Surrogate-model predictions

ML-estimated HSE06 run on zinc-blende SiC, complex of tin on the carbon site and interstitial lithium finished: neutral complex dissociation energy = 0.45 eV
ML-HSE06 run on monoclinic HfO2 (space group P21/c), Br on O's site next to Na on Hf's site finished: energy lowering upon pairing, Br_O(+3) + Na_Hf(0) → Br_O–Na_Hf(+3) = 2.31 eV
ML-HSE06 run on silicon, Na on Si's site next to a vacancy of Si finished: binding energy (positive if they attract) (Na_Si(-1) + v_Si(-1) → Na_Si–v_Si(-2)) = 2.83 eV
surrogate HSE06 run on h-BN (space group P63/mmc), vacancy on the N sublattice and substitutional Mg on the B site side by side finished: binding energy (positive if they attract) (between neutral defects) = 6 eV
estimated HSE06 run on rutile SnO2 (space group P42/mnm), Ge_Sn-Sn_i pair finished: binding energy (positive if they attract) (Fermi level at the valence band's top) = 0.44 eV
ML-HSE06 run on wurtzite AlN, Hf in place of one Al atom paired with Na at an Al site finished: binding energy associated with Hf_Al(+1) + Na_Al(0) → Hf_Al–Na_Al(+1) = 0.43 eV
ML-HSE06 run on anatase TiO2, Sb_Ti-Sc_Ti pair finished: binding energy for all-neutral constituents = 2.92 eV
estimated HSE06 run on 2H-WSe2 (space group P63/mmc), Cu_i-K_i pair finished: binding energy (Fermi level at the conduction band's bottom) = 0.11 eV
ML-estimated HSE06 run on Hf0.5Zr0.5O2 in hafnia's polar orthorhombic form, with Hf and Zr in alternate (001) planes, Sc-on-Hf substitution directly beside the W-on-Hf substitution finished: association energy for Sc_Hf(-1) + W_Hf(-4) → Sc_Hf–W_Hf(-5) = -0.37 eV
estimated HSE06 run on cubic diamond (C), S on C's site next to Sb on C's site finished: binding energy of the -1 complex = 3.42 eV
estimated HSE06 run on zircon, ZrSiO4, Re_Zr-Y_Zr complex finished: Fermi-level-dependent binding energy at the valence band's top = 0.46 eV
ML-predicted HSE06 run on wurtzite GaN (space group P63mc), I occupying one N site next to the Ga-on-N substitution finished: binding energy for all-neutral constituents = 2.29 eV
ML-HSE06 run on alpha-Al2O3 (space group R-3c), La_Al-Cu_i pair finished: binding energy (positive if they attract) (La_Al(0) + Cu_i(+3) → La_Al–Cu_i(+3)) = 0.5 eV
ML-estimated HSE06 run on zinc-blende AlAs (space group F-43m), interstitial As next to interstitial Mn finished: energy lowering upon pairing, As_i(0) + Mn_i(+1) → As_i–Mn_i(+1) = 1.23 eV
ML-HSE06 run on α-quartz SiO2 (space group P3221), Li on the Si sublattice with a single B atom replacing Si as its nearest neighbour finished: binding energy associated with B_Si(-1) + Li_Si(-2) → B_Si–Li_Si(-3) = -0.74 eV
ML-estimated HSE06 run on InGaZnO4 (space group P2/m), Se occupying one O site with the Sc-on-In substitution as its nearest neighbour, an ordered alloy finished: binding energy (attraction positive) for Sc_In(0) + Se_O(+1) → Sc_In–Se_O(+1) = 0.1 eV
ML-estimated HSE06 run on zinc-blende SiGe, Cu_i interstitial paired with interstitial F, an ordered alloy finished: binding energy for E_F pinned at the valence band's top = -0.06 eV
estimated HSE06 run on CaF2 (space group Fm-3m), indium atom occupying a calcium site next to a Li_Ca substitution finished: association energy for In_Ca(+1) + Li_Ca(-1) → In_Ca–Li_Ca(0) = 0.58 eV
ML-predicted HSE06 run on zinc-blende ZnSe (space group F-43m), C_Se substitutional defect with a vacancy on the Zn sublattice as its nearest neighbour finished: complex binding energy, C_Se(0) + v_Zn(0) → C_Se–v_Zn(0) = 1.66 eV
ML-HSE06 run on sinoite (Si2N2O), nearest-neighbour configuration of B substituting for Si and the Be_Si substitutional defect finished: energy released by the reaction B_Si(0) + Be_Si(0) → B_Si–Be_Si(0) = 1.27 eV
ML-HSE06 run on monoclinic ZrO2 (space group P21/c), cobalt interstitial next to the vanadium interstitial finished: pairing energy (Fermi level at the host's own trapped hole's level, positive means attraction) = -1.2 eV
ML-HSE06 run on monoclinic Ga2O3, lanthanum on the gallium site paired with zinc on the gallium site finished: energy released by the reaction La_Ga(0) + Zn_Ga(0) → La_Ga–Zn_Ga(0) = 0.33 eV
ML-predicted HSE06 run on zinc-blende GaAs, Mn on Ga's site next to Mn on Ga's site finished: charge-conserving binding energy for Mn_Ga(-1) + Mn_Ga(0) → Mn_Ga–Mn_Ga(-1) = 0.26 eV
ML-predicted HSE06 run on wurtzite BeO, Ta-on-Be substitution immediately neighbouring the Be monovacancy finished: binding energy of the complex formed via Ta_Be(+3) + v_Be(-2) → Ta_Be–v_Be(+1) = 3.83 eV